In place of calculations or measurements, all entries below give a machine-learned model's estimate of what the named method would yield. Some random noise has been added.

For interstitial Co with the Ba_Zn substitutional defect as its nearest neighbour in zinc-blende ZnS, ML-HSE06 gives the neutral-pair binding energy (positive when the pair is more stable than its separate neutral parts) as about 0.7 eV.
When Sc2O3 (Ia-3) containing a single O vacancy and Zn at an interstitial site as nearest neighbours is treated with ML-HSE06, the pair binding energy (energy of the isolated neutral defects minus that of the neutral pair) is 2.4 eV.
Our ML-HSE06 estimate of the pair binding energy (energy of the isolated neutral defects minus that of the neutral pair) for wurtzite GaN containing H occupying one N site and the As-on-Ga substitution as nearest neighbours is 3.1 eV.
In the case of Ca at a site normally held by C with interstitial Ru as its nearest neighbour in diamond, the binding energy (neutral pair relative to its separate neutral parts, positive if bound) from ML-HSE06 is 8.3 eV.
The entry for a pair of adjacent defects in bulk 2H-MoS2 comprising the Li_i defect and one H atom in place of a host S atom records the ML-HSE06 binding energy (neutral pair relative to its separate neutral parts, positive if bound) as 1.09 eV.
For the B_i defect adjacent to an interstitial Nb atom in zinc-blende AlAs, the ML-HSE06 pair dissociation energy (energy needed to split the neutral pair into isolated neutral defects) is 2.6 eV.
Property: binding energy (energy released when two neutral defects form a neutral pair); system: the As-on-O substitution and the Ge_Al substitutional defect in adjacent positions in the Al2O3 (C2/m) lattice; ML-HSE06 value: about 3.98 eV.
For As occupying one Si site immediately neighbouring one Pt atom in an interstitial position in Si2N2O (Cmc21) (remark: all defects neutral), the pair binding energy expected from ML-HSE06 is 1.93 eV.
The ML-HSE06 value of the binding energy (separated minus paired, all defects neutral) for N at a site normally held by O as a nearest neighbour of the F-on-O substitution in polar orthorhombic HfO2 is about 3.49 eV.
If you need the association energy (energy released on pairing, with all species neutral) for the As-on-Mo substitution and the Al_Te substitutional defect side by side in monolayer MoTe2, ML-HSE06 gives about 1.2 eV.
As for a single Nb atom replacing Cd with a single vanadium interstitial as its nearest neighbour in CdTe (remark: all defects neutral), the binding energy with ML-HSE06 comes out at 2.1 eV.
If ML-HSE06 is used for a defect pair in monolayer MoTe2 with La at a site normally held by Te next to an extra Cu atom on the monolayer, the resulting pairing energy (isolated neutral defects minus neutral pair, positive if bound) is about 1.4 eV.
The binding energy (energy released when two neutral defects form a neutral pair) that ML-HSE06 assigns to an extra Nb atom between lattice sites as a nearest neighbour of the Ni interstitial in ZnSe is about 1.28 eV.
In the case of the Bi_N substitutional defect directly beside As on the B sublattice in BN (F-43m) (remark: all defects neutral), the binding energy from ML-HSE06 is about -1.87 eV.
ML-HSE06 predicts the pairwise binding energy for the Zr interstitial and the Al-on-Si substitution side by side in zircon, ZrSiO4 (remark: all defects neutral) to be about 6.2 eV.
System: one C atom in an interstitial position with Co at an interstitial site as its nearest neighbour in zinc-blende BAs; functional: ML-HSE06; neutral complex binding energy: 1.8 eV.
Going by ML-HSE06, the neutral complex binding energy for the first-neighbour pair formed by Y at a site normally held by La and the Nb interstitial in rhombohedral LaAlO3 should be 2.04 eV.
